Estimates, from a fitted model

For each compound: ML-estimated volume per atom V₀ [Å³]; ML-estimated bulk modulus [gigapascals]; ML-estimated characteristic Debye temperature [K]
YbZr5Ge 22.3, 93, 250
KAsH2SeO3 15.63, 21.7, 240
Rb5SnAs3 37.0, 18.2, 150
HfP2H11C3NO9 9.59, 24.9, 330
CoCuSe2 18.11, 78, 250
HgAl2Te4 31.3, 33.0, 180
Rb5H3S5O14 16.40, 19.3, 240
BaCoF6 13.66, 47.2, 280
K11O3 47.7, 8.0, 140
K2Mg5P4 23.5, 39.7, 400
P6H6Cl9C3F7O 18.14, 7.9, 170
Mg7B4C4 11.61, 113, 760
ScH9C3POCl3 13.69, 9.8, 230
Sr2HoOs2 (I4/mmm) 27.6, 51, 170
WSeCl4 27.0, 12.8, 140
HO2Tb0.95In0.05 11.43, 105, 380
Li2CaTaAs2O9 12.55, 71, 430
GdZn2Bi2 (P-3m1, no. 164) 27.0, 48.0, 180
La3B22 9.77, 182, 830
BaCaZnSO5 14.25, 76, 380
Na20Ca3P4N2O20 13.21, 56, 470
Mo7Nb2C6O23F20 14.51, 17.2, 260
La2.4Sr0.6Cu3O7.1 12.78, 127, 420
ZnMnCo2 12.15, 161, 360
K2ZnS4N4 21.1, 16.4, 220
Ho3GaC 22.0, 89, 330
TlSbNO3F3 15.92, 21.0, 170
CoHgC4N4O4 16.38, 21.8, 210
FeBi2BrO4 16.29, 68, 240
Ba4Eu6SiNi3O18 13.92, 126, 350
NaGdRuS4 21.1, 58, 260
Ta2Se2O3 17.98, 71, 230